gallium arsenide/AlP$_{0.125}$As$_{0.875}$ interface on a (001) GaAs$_{0.25}$P$_{0.75}$ substrate | ML-HSE06 with spin–orbit coupling (remark: this method failed a lab check) | electron barrier from the first layer into the second layer: -0.39 eV
YFeCu$_{2}$O$_{4}$ [P$\bar{3}$m1, #164] | ML-r2SCAN+U | conduction-band effective mass: 8.6 mₑ
Zn$_{2}$In$_{2}$Sb$_{4}$Te$_{4}$Se$_{3}$S$_{4}$ [P$\bar{3}$m1, #164] | ML-r2SCAN+rVV10 | estimated band gap E$_{g}$: 0.45 eV
ZnNb$_{2}$La$_{6}$O$_{15}$ [Immm, #71] | ML-r2SCANh | estimated band gap E$_{g}$: 3.83 eV
P-3m1 CaMg2Sb2(0001) on Fddd Sc2S3(001), fit 2 | ML-r2SCAN+rVV10 with HSE06 band edges | hole barrier from the film into the substrate: 1.65 eV
copper(110) contact to 1L titanium trisulfide | ML-r2SCAN+rVV10 with HSE06 band edges (remark: this method failed a lab check) | n-SBH: 0.20 eV
amorphous Ge7Te75Se18 | ML-r2SCAN+rVV10 (remark: a learned potential made the glass) | formation energy: 0.08 eV atom⁻¹
film of aluminum(111) on Sn-terminated calcium stannate (010) | ML-r2SCAN+rVV10 with HSE06 band edges | n-SBH: 0.64 eV
tantalum diboride (10$\bar{1}$1)/calcium cyanamide (01$\bar{1}$2) Schottky contact | ML-r2SCAN+rVV10 with HSE06 band edges (remark: this method failed a lab check) | n-SBH: 2.39 eV
PtGe2 on β-Ga2O3(010) | ML-r2SCAN with HSE06 band edges (remark: this method failed a lab check) | n-SBH: 0.89 eV
xenon(110) deposited on ruthenium monosilicide (100) | ML-r2SCAN+rVV10 (remark: this method failed a lab check) | work of separation (WoS): 0.22 J m-2
YTbSr$_{2}$S$_{4}$ [P2/m, #10] | ML-r2SCAN+rVV10 | intraband plasma frequency: 4.38 eV
Ca$_{4}$SiP$_{4}$ [P$\bar{1}$, #2] | ML-r2SCAN+rVV10 | conduction-band effective mass: 0.70 mₑ
BiAsO4 [P-4] | ML-HSE06 | optical permittivity ε$_{opt}$: 4.30
amorphous Si56Al44 oxynitride with 33% N | ML-r²SCAN (remark: a learned potential made the glass) | estimated energy gap including band tails: 3.57 eV
K4Rb8Lu3BiF24 [I4/mmm] | ML-r²SCAN (remark: without LO-TO splitting) | highest-frequency Γ mode without LO–TO splitting: 469 1/cm
non-crystalline 69.1TeO$_{2}$-21.2Y$_{2}$O$_{3}$-9.7HfO$_{2}$ (mol%) | ML-r2SCAN with HSE06's shift (remark: a learned potential made the glass; this method failed a lab check) | estimated Tauc band gap: 3.83 eV
monolayer SnS on Cu(110) | ML-r2SCAN+rVV10 with HSE06 band edges (remark: this method failed a lab check) | n-SBH: 0.72 eV
potassium monouranate (K$_{2}$UO$_{4}$) [I4/mmm, #139], Nb incorporated on the U sublattice | ML-HSE06 (remark: further charges may be stable) | (−1/0) charge transition level above the VBM: 1.57 eV
non-crystalline 33ZnO-33SnO$_{2}$-13.6In$_{2}$O$_{3}$-20.5WO$_{3}$ (mol%) | ML-r2SCAN+rVV10 (remark: a learned potential made the glass) | modulus of elasticity: 95 GPa
MnMg$_{3}$O$_{4}$ [Pmmm, #47] | ML-r2SCAN+U | rigidity modulus: 112 GPa
(10$\bar{1}$4)-oriented Ga$_{5}$Co$_{2}$In surface [R$\bar{3}$m, #166] | ML-r²SCAN | workfunction: 4.27 eV
Sr3As4 [Fdd2], Sn on As's site | ML-DD-RSH-CAM (remark: further charges may be stable) | (0/+1) charge transition level above the VBM: 0.22 eV
CaCo2O4 [Pnma], interstitial H | ML-r2SCAN with HSE06 band edges (remark: further charges may be stable) | (0/+1) charge transition level above the VBM: 2.08 eV
PtNa$_{2}$Se$_{2}$ [Cmc2$_{1}$, #36], vanadium incorporated on the Na sublattice | ML-r2SCAN with HSE06 band edges (remark: further charges may be stable) | (0/+1) charge transition level above the VBM: 1.40 eV
TlCdPd$_{4}$Mg$_{2}$ [Pbam, #55] | ML-r²SCAN | rigidity modulus: 29.8 GPa
ScGa [I41/amd], (111) surface | ML-r²SCAN | workfunction: 3.67 eV
titanium monosilicide contact on 3C-SiC(001) | ML-r2SCAN with HSE06 band edges (remark: this method failed a lab check) | n-SBH: 0.29 eV
C$_{16}$H$_{13}$BF$_{2}$O$_{3}$ [P1, #1] | ML-HSE06 | optical permittivity ε$_{opt}$: 2.82
amorphous Ga81Al19 oxide | ML-r2SCAN+rVV10 (remark: a learned potential made the glass) | mass density (ρ): 4.88 g/cm3
LiGeNbO$_{5}$ [P2$_{1}$/c, #14] | ML-r2SCAN+rVV10 | rigidity modulus: 53 GPa
Mg2ZrGe2Se8 [P212121], (011) surface | ML-r2SCAN+rVV10 | surface energy γ: 0.45 J m-2